These calculated values have been blurred a little, so none is exact

| compound | space group | system | method | remark | result |
|---|---|---|---|---|---|
| polar orthorhombic HfO2 | Pca21 | missing hafnium atom beside a Ti_Hf substitution | approximate HSE06 | Ti_Hf–v_Hf(-4) may not be converged; Ti_Hf–v_Hf(-5) may not be converged; Ti_Hf–v_Hf can rearrange into a lower defect | energy of the -4/-5 transition above the valence band top 5.01 eV |
| BAs | - | Al in interstitial configuration carrying total charge +1, zinc-blende | approximate HSE06 | In r2SCAN a form with the displaced host atom further from the guest, or the host further rearranged, lies up to 0.7 eV below the lowest compact form | hopping barrier for long-range diffusion (in all three dimensions) 1.07 eV |
| 4H-SiC | - | S on C's site next to interstitial F | approximate HSE06 | - | transition level above valence band (0/-1) 3.9 eV |
| α-Al2O3 | - | complex of an interstitial H atom and an extra O atom between lattice sites at nearest-neighbour separation | approximate HSE06 | the host may rearrange around H_i–O_i(+3) | +3/+2 level, VBM-referenced 0.3 eV |
| germanium | - | interstitial Ni atoms carrying total charge 0 | approximate HSE06 | - | activation energy for migration (in all three dimensions) 0.34 eV |
| α-quartz SiO2 | P3221 | C on O's site next to interstitial F | approximate HSE06 | C_O–F_i(-3) can rearrange into a lower defect; C_O–F_i(-3) may not be converged; C_O–F_i can rearrange into a lower defect; F_i can rearrange into a lower defect | binding energy of the pair in charge state -3 -0.75 eV |
| β-Si3N4 | P63/m | B on Si's site next to Ge on Si's site | approximate HSE06 | - | binding energy (positive if they attract) (B_Si(-1) + Ge_Si(0) → B_Si–Ge_Si(-1)) -0.47 eV |
| GaAs | - | +2 state of Zn_i, zinc-blende | approximate HSE06 | - | migration barrier (in all three dimensions) 0.72 eV |
| HfZrO4 | Pc | silicon on the hafnium site beside a F_O substitution, an ordered alloy | approximate HSE06 | - | E_B (neutral) 0.81 eV |
| monoclinic ZrO2 | - | nearest-neighbor pair of substitutional scandium on the zirconium sublattice and germanium replacing a zirconium atom | approximate HSE06 | - | binding energy at E_F = mid-gap 0.22 eV |
| wurtzite GaN | - | P on N's site next to interstitial Ga | approximate HSE06 | - | binding energy (positive if they attract) (P_N(0) + Ga_i(+3) → P_N–Ga_i(+3)) 0.56 eV |
| cubic Y2O3 | Ia-3 | N on O's site next to Si on Y's site | approximate HSE06 | - | transition level above valence band (+2/+1) 2.11 eV |
| bixbyite In2O3 | - | nearest-neighbor pair of titanium in place of one indium atom and nitrogen in place of one oxygen atom | approximate HSE06 | - | neutral binding energy 1.14 eV |
| A-La2O3 | - | Si atom occupying a La site next to an O atom at an interstitial site | approximate HSE06 | the host may rearrange around Si_La–O_i(-3) | position of the -1/-3 level above the VBM 4.98 eV |
| beta-Ga2O3 | - | Ge_Ga substitution beside chlorine replacing an oxygen atom | approximate HSE06 | - | Fermi-level-dependent binding energy at mid-gap -1.08 eV |
| silicon | - | In substituting for Si and Te substituting for Si side by side | approximate HSE06 | - | binding energy for all-neutral constituents 1.72 eV |
| wurtzite AlN | - | single Ti atom replacing Al adjacent to Zr on the Al sublattice | approximate HSE06 | - | binding energy with the Fermi level at the conduction band's bottom 0.66 eV |
| bixbyite Sc2O3 | - | Mg on Sc's site next to a vacancy of Sc | approximate HSE06 | - | distance of the 0/-1 level below the conduction band 5.1 eV |
| h-BN | P63/mmc | C-on-N substitution with B substituting for N as its nearest neighbour | approximate HSE06 | - | association energy for B_N(0) + C_N(-1) → B_N–C_N(-1) -0.17 eV |
| wurtzite ZnO | P63mc | In_Zn-V_O pair | approximate HSE06 | - | ε(+3/+1) referenced to the valence band edge 0.76 eV |
| tetragonal GeO2 | - | H_i-H_i pair | approximate HSE06 | - | binding energy with the Fermi level at the valence band's top -0.07 eV |
| zinc-blende SiGe | F-43m | nearest-neighbour configuration of a single Ga atom replacing Si and the Ga-on-Si substitution, an ordered alloy | approximate HSE06 | - | neutral-state association energy 0.34 eV |
| zinc-blende ZnSe | F-43m | extra, interstitial H atom beside a Cl atom occupying a Se site | approximate HSE06 | - | neutral-state association energy 2.7 eV |
| rock-salt MgO | - | nearest-neighbor pair of a H atom at an interstitial site and substitutional Ga on the Mg sublattice | approximate HSE06 | - | neutral complex dissociation energy 2.39 eV |
| CuAu-I ordered InGaAs2 | P-4m2 | S substituting for As next to a vacancy on the As site, an ordered alloy | approximate HSE06 | - | stabilization energy of the pair in S_As(+1) + v_As(+1) + 2 e⁻ → S_As–v_As(0) 0.34 eV |